# Values estimated by a neural network for materials that may not exist

rhodium(001)/olivine-structured beryllium aluminate (101) stack by ML-r2SCAN+rVV10 with HSE06 band edges -> Φ<sub>Bn</sub> 4.92 eV
monoclinic BeAlSiAs<sub>3</sub> in C2, monoclinic, V<sub>As</sub> by ML-r2SCAN with HSE06 band edges (remark: further charges may be stable) -> ε(+1/0) − E<sub>v</sub> 0.74 eV
amorphous Si63Al21Ti16 oxide by ML-r2SCAN with HSE06's shift (remark: a learned potential made the glass; this method failed a lab check) -> estimated Tauc gap 4.62 eV
monoclinic C<sub>13</sub>H<sub>17</sub>BrO<sub>5</sub>Te in P2<sub>1</sub>, monoclinic by ML-r2SCAN+rVV10 -> hole mass 7.0 mₑ
cubic TbHg(100)/rhombohedral calcium cyanamide (01-12) interface by ML-r2SCAN+rVV10 (remark: this method failed a lab check) -> work of separation (WoS) 1.01 J m⁻²
orthorhombic Ca<sub>3</sub>MgAl in Cmcm, orthorhombic by ML-r²SCAN -> Drude plasma energy ħΩ_p 3.40 eV
tetragonal Rb<sub>2</sub>IrF<sub>2</sub>Cl<sub>4</sub> in I4/mmm, tetragonal by ML-r2SCAN+rVV10 -> heat of formation -1.81 eV per atom
InGaAs (In fraction 0.625)/Al<sub>0.75</sub>Ga<sub>0.25</sub>As<sub>0.6875</sub>Sb<sub>0.3125</sub> heterojunction grown on GaAs<sub>0.625</sub>Sb<sub>0.375</sub>(001) by ML-HSE06 + SOC (remark: this method failed a lab check) -> barrier height for electrons going from In<sub>0.625</sub>Ga<sub>0.375</sub>As to Al<sub>0.75</sub>Ga<sub>0.25</sub>As<sub>0.6875</sub>Sb<sub>0.3125</sub> 0.96 eV
orthorhombic Zn<sub>2</sub>H<sub>20</sub>C<sub>24</sub>SO<sub>13</sub> in Pca2<sub>1</sub>, orthorhombic by ML-r²SCAN -> high-frequency dielectric constant ε<sub>∞</sub> (r2SCAN) 2.65
orthorhombic YGa<sub>3</sub>O<sub>6</sub> in Pna2<sub>1</sub>, orthorhombic, O_Y + Y_O antisite pair, charge: 0 by ML-r²SCAN -> energy cost of swapping two nearby atoms 9.25 eV
triclinic La<sub>2</sub>W<sub>3</sub>O<sub>10</sub>(TeO<sub>3</sub>)<sub>2</sub> in P1, triclinic by ML-r²SCAN -> static relative permittivity 19.2
cubic Sr<sub>3</sub>SnO(110)/cubic calcium sulfide (100) stack by ML-r2SCAN+rVV10 with HSE06 band edges (remark: this method failed a lab check) -> Φ<sub>Bn</sub> 0.21 eV
1L-PbI<sub>2</sub>/magnesium(0001) interface by ML-r2SCAN+rVV10 with HSE06 band edges (remark: this method failed a lab check) -> Φ<sub>Bn</sub> -0.28 eV
P63mc PbI2(0001) [4H polytype] on P-4m2 InGaSb2(100) [zincblende (110)] by ML-r2SCAN+rVV10 (remark: this method failed a lab check) -> work of separation (WoS) 0.18 J m⁻²
NaSrPO4·H2O in Pna21 by ML-r2SCAN+rVV10 -> estimated electronic band gap 5.60 eV
C26H10F2N4S2 in P-1, (001) surface by ML-r2SCAN+rVV10 -> E<sub>vac</sub> − E<sub>VBM</sub> 5.36 eV
monoclinic Cu<sub>2</sub>Si<sub>3</sub>O<sub>8</sub> in C2/m, monoclinic, (001) face by ML-r2SCAN+U+rVV10 -> E<sub>vac</sub> − E<sub>VBM</sub> 7.10 eV
C15 HfMo<sub>2</sub>(110)/tetragonal Cu<sub>2</sub>HgGeS<sub>4</sub>(110) stack by ML-r2SCAN+rVV10 with HSE06 band edges (remark: this method failed a lab check) -> Φ<sub>Bn</sub> 0.38 eV
glassy BaGeAs (atomic ratio Ba:Ge:As = 52:37:11) by ML-r2SCAN+rVV10 (remark: a learned potential made the glass) -> Young's modulus (Y) 28.3 GPa
cubic Rb<sub>3</sub>VSe<sub>4</sub> in I-43m, cubic by ML-GW (G₀W₀@HSE06) -> estimated electronic band gap 3.02 eV
TlLaTeSe in F-43m by ML-r²SCAN -> electron effective mass 1.13 mₑ
orthorhombic Ba<sub>6</sub>PdNi<sub>2</sub> in Amm2, orthorhombic by ML-r²SCAN -> Drude plasma energy ħΩ_p 1.71 eV
rhombohedral Ni<sub>3</sub>ON in R-3, rhombohedral, (10-11) face by ML-r²SCAN -> work function φ 4.89 eV
amorphous Ge53Co47 oxide by ML-r2SCAN with HSE06's shift (remark: a learned potential made the glass; this method failed a lab check) -> estimated Tauc gap 4.18 eV
tetragonal K<sub>2</sub>NaTiOF<sub>5</sub> in I4, tetragonal by ML-HSE -> optical permittivity ε<sub>opt</sub> 2.20
Hf14Mg21Ti3Al2 in Fm-3m by ML-GGA-PBEsol -> bulk resistivity at room temperature 119 uOhm cm
stack with a mixed oxide of samarium (75%) and strontium (25%) between amorphous SiO<sub>2</sub> and amorphous HfO<sub>2</sub> by ML-r²SCAN (remark: a learned potential made the glass; this method failed a lab check; the HfO2 is largely crystalline) -> shift in threshold voltage -0.714 V
tetragonal Sn<sub>2</sub>GeO<sub>6</sub> in P4<sub>2</sub>22, tetragonal by ML-r²SCAN -> high-frequency dielectric constant ε<sub>∞</sub> (r2SCAN) 4.04
Pm-3m SmRh(100) on P63/mmc YSF(10-10) by ML-r2SCAN+rVV10 with HSE06 band edges (remark: this method failed a lab check; 4f levels left out) -> Φ<sub>Bn</sub> 0.64 eV
palladium(001)/CuAl2-structured ditungsten boride (101) stack by ML-r2SCAN+rVV10 (remark: this method failed a lab check) -> interfacial cleavage energy 5.04 J m⁻²
tetragonal CsRbUO<sub>4</sub> in I4mm, tetragonal, T = 300 K by ML-r²SCAN -> lattice thermal conductivity κ<sub>l</sub> in the absence of isotopic disorder 2.54 W m⁻¹ K⁻¹
Nd2Ga5Fe3Co4C in Amm2, (100) surface by ML-r²SCAN -> work function φ 3.82 eV